Rough figures, taken from calculations and perturbed at random.

Approximate HSE06 puts the Eb (neutral pair from neutral constituents, positive = bound) for a vacancy on the B sublattice next to a C atom occupying an As lattice site in cubic BAs (F-43m) at about 0.6 eV.
In the approximate r2SCAN description of C on O's site next to Sn on Hf's site in monoclinic HfO2 (P21/c) (remark: the host may rearrange around C_O–Sn_Hf(+6); C_O–Sn_Hf(+6) may not be converged), the (4+/6+) thermodynamic transition level above the valence band edge is 0.63 eV.
This section concerns C on N's site next to C on N's site in wurtzite GaN (P63mc), whose (−/2+) thermodynamic transition level below the conduction band edge in approximate HSE06 is about 1.5 eV.
The approximate r2SCAN functional places the (+/2+) thermodynamic transition level above the valence band edge for Hf on Y's site next to a vacancy of Y in cubic Y2O3 (Ia-3) (remark: the host may rearrange around Hf_Y–v_Y(+2); the host may rearrange around Hf_Y–v_Y(+1)) at -0.16 eV.
The approximate HSE06 Eb (neutral pair from neutral constituents, positive = bound) for an interstitial H atom next to a F atom occupying an O lattice site in baddeleyite (ZrO2) is about 2.41 eV.
With approximate r2SCAN, the 3D migration energy Em (upper bound) for diffusion of interstitial P in polar orthorhombic HfO2 (Pca21, q = +5) is 3.15 eV.
For the Cu Σ5(210) GB with two C interstitials (sites 1 and 2) in a 2× supercell, the mean segregation energy ΔE_seg per point defect expected from approximate r²SCAN (VASP, on a learned potential's structure, mesh ang: 24) is -1.5 eV.
